Ge/GaAs0.1875P0.8125 on Si0.375Ge0.625(001) by ML-HSE06 + spin-orbit coupling (remark: this method failed a lab check) → conduction band offset Ec(GaAs₀.₁₈₇₅P₀.₈₁₂₅) − Ec(Ge) 0.01 eV
interface of In₀.₁₈₇₅Al₀.₈₁₂₅As₀.₈₇₅Sb₀.₁₂₅ with aluminum arsenide, (001) orientation, at the in-plane lattice constant of GaAs by ML-HSE06 + spin-orbit coupling (remark: this method failed a lab check) → conduction band offset Ec(AlAs) − Ec(In₀.₁₈₇₅Al₀.₈₁₂₅As₀.₈₇₅Sb₀.₁₂₅) -0.02 eV
interface of InGaAs (31.25% In) with In₀.₄₃₇₅Al₀.₁₂₅Ga₀.₄₃₇₅P, (001) orientation, at the in-plane lattice constant of GaAs by ML-HSE06 + spin-orbit coupling (remark: this method failed a lab check) → conduction band offset Ec(In₀.₄₃₇₅Al₀.₁₂₅Ga₀.₄₃₇₅P) − Ec(In₀.₃₁₂₅Ga₀.₆₈₇₅As) 0.58 eV
In0.125Al0.875N/In0.25Ga0.75N on AlN(0001) by ML-HSE06 + spin-orbit coupling (remark: this method failed a lab check) → conduction band offset Ec(In₀.₂₅Ga₀.₇₅N) − Ec(In₀.₁₂₅Al₀.₈₇₅N) -1.27 eV